compound  space group  theory  ΔEf [eV/atom]
Ba7Ca2Mn5O20  Amm2  ML-r2SCAN+U  -2.64